Estimated by a model fitted to DFT

crystal & symmetry & case & functional & remark & result \\
\hline
HfO2 & Pca21 & Ag on Hf's site next to Mg on Hf's site & ML-predicted hybrid DFT (HSE06) & - & complex binding energy ($\mathrm{Ag_{Hf}}^{1-}$ + $\mathrm{Mg_{Hf}}^{2-}$ ⇌ ($\mathrm{Ag_{Hf}}$-$\mathrm{Mg_{Hf}}$)$^{3-}$, positive if bound) 0.38 eV \\
ZB gallium(III) arsenide & - & Ga on the As site adjacent to Sc on the Ga site ($\mathrm{Ga_{As}}$–$\mathrm{Sc_{Ga}}$) & estimated hybrid DFT (HSE06) & shallow levels aren't counted & (1-/2-) thermodynamic transition level above the valence band edge 0.9 eV \\
zinc-blende AlAs & F-43m & O on As's site next to interstitial Fe & ML-estimated hybrid DFT (HSE06) & shallow levels aren't counted & (2+/1+) thermodynamic transition level above the valence band edge 0.28 eV \\
diamond cubic elemental silicon & Fd$\bar{3}$m & Mn interstitial adjacent to the vanadium interstitial & estimated hybrid DFT (HSE06) & - & complex binding energy (E$_F$ at the CBM, positive if bound) 1.29 eV \\
wurtzite GaN & P63mc & Mg on Ga's site next to interstitial Ni & estimated hybrid DFT (HSE06) & shallow levels aren't counted & (1+/0) thermodynamic transition level above the valence band edge 1.44 eV \\
4H-SiC & P63mc & O on Si's site next to Ti on Si's site & estimated hybrid DFT (HSE06) & shallow levels aren't counted & (1+/0) thermodynamic transition level above the valence band edge 1.09 eV \\
α-aluminium oxide & - & Be on the Al site adjacent to S on the O site ($\mathrm{Be_{Al}}$–$\mathrm{S_{O}}$) & ML-estimated hybrid DFT (HSE06) & - & complex binding energy ($\mathrm{Be_{Al}}^{1+}$ + $\mathrm{S_{O}}^{4+}$ ⇌ ($\mathrm{Be_{Al}}$-$\mathrm{S_{O}}$)$^{5+}$, positive if bound) 3.13 eV \\
c-indium sesquioxide & - & Cu interstitial adjacent to a native In interstitial ($\mathrm{Cu_{i}}$–$\mathrm{In_{i}}$) & ML-predicted hybrid DFT (HSE06) & - & complex binding energy ($\mathrm{Cu_{i}}^{1+}$ + $\mathrm{In_{i}}^{1+}$ + e⁻ ⇌ ($\mathrm{Cu_{i}}$-$\mathrm{In_{i}}$)$^{1+}$, positive if bound) 0.21 eV \\
monoclinic ZrO2 & P21/c & As on Zr's site next to C on O's site & estimated hybrid DFT (HSE06) & - & complex binding energy ($\mathrm{As_{Zr}}^{3-}$ + $\mathrm{C_{O}}^{2-}$ ⇌ ($\mathrm{As_{Zr}}$-$\mathrm{C_{O}}$)$^{5-}$, positive if bound) -0.64 eV \\
indium gallium zinc oxide & P2/m & Ag on the Ga site adjacent to Al on the Zn site ($\mathrm{Ag_{Ga}}$–$\mathrm{Al_{Zn}}$), ordered alloy & ML-estimated hybrid DFT (HSE06) & - & complex binding energy (E$_F$ at the CBM, positive if bound) 0.85 eV \\
cubic diamond (carbon) & - & Au at a substitutional site adjacent to a native C interstitial ($\mathrm{Au_{C}}$–$\mathrm{C_{i}}$) & ML-estimated hybrid DFT (HSE06) & - & complex binding energy ($\mathrm{Au_{C}}^{0}$ + $\mathrm{C_{i}}^{0}$ ⇌ ($\mathrm{Au_{C}}$-$\mathrm{C_{i}}$)$^{0}$, positive if bound) 4.71 eV \\
β-Si3N4 & P63/m & Re on Si's site next to interstitial O & ML-estimated hybrid DFT (HSE06) & - & complex binding energy ($\mathrm{Re_{Si}}^{1+}$ + $\mathrm{O_{i}}^{0}$ ⇌ ($\mathrm{Re_{Si}}$-$\mathrm{O_{i}}$)$^{1+}$, positive if bound) 0.78 eV \\